At the ML model of a dielectric-dependent hybrid+SOC level, K0.5Ag0.5TaO3/K0.5Na0.5NbO3 on BaGeO3(001) (remark: this method failed a lab check) shows an E_v(K0.5Ag0.5TaO3) - E_v(K0.5Na0.5NbO3) of 0.20 eV.
At the ML-HSE06 hybrid DFT level, dilithium selenide [P43212, no. 96] shows an estimated E_gap of 4.05 eV.
According to ML-r2SCAN+rVV10, Na2O6P2Rb2 [C2/m, no. 12] has a ΔE_f of -2.34 eV/atom.
At the ML-r2SCAN meta-GGA level, the Ga–Y antisite pair in GaO3Y [P63cm, no. 185] (charge: 0) shows a formation energy of a close antisite pair of 1.81 eV.
According to ML-r2SCAN+rVV10, hexagonal BaAg5(0001) on a hexagonal MoTe2(0001) substrate, lattice match 2 (remark: this method failed a lab check) has a work of separation (WoS) of 0.75 J m⁻².
According to ML-r2SCAN+rVV10 with HSE06 band edges, the Ni(111)/CdF2(111) interface has an electron injection barrier of 0.55 eV.
At the ML-r2SCAN+rVV10 level, the (010) surface of FO3SbZn [Pca21, no. 29] shows a surface energy σ of 0.80 J m⁻².
According to ML-r2SCAN meta-GGA, LaO3Sc [R-3c, no. 167] has an ε_inf of 4.68.
At the ML-r2SCAN meta-GGA level, AlInMgS4 [Pnma, no. 62] shows a static ε_r of 10.4.
According to ML-HSE06 hybrid DFT, Cr2Cu2NpS6 [C2/m, no. 12] has an estimated E_gap of 1.47 eV.
According to ML-r2SCAN with HSE06's shift, a-Si0.93Al0.04Ca0.03O1.95 (remark: a learned potential made the glass; this method failed a lab check) has an estimated Tauc bandgap E_g of 7.57 eV.
At the ML-r2SCAN with HSE06's shift level, amorphous Lu57Ti23Zr11Ni9 oxide (remark: a learned potential made the glass; this method failed a lab check) shows an estimated Tauc bandgap E_g of 4.37 eV.
According to ML-r2SCAN meta-GGA, Cl6PdTi [Fdd2, no. 43] has an ε_∞ (r2SCAN) of 4.27.
At the ML-r2SCAN meta-GGA level, Ba3O8Tc2 [R-3m, no. 166] shows an ε_∞ (r2SCAN) of 4.31.
According to ML-r2SCAN+rVV10, C30H26MnN4O4S2 [P-1, no. 2] has a ΔE_f of -0.15 eV/atom.
At the ML-r2SCAN meta-GGA level, the (010) surface of Sr4Ag3Cd [Pmm2] shows a work function of 2.62 eV.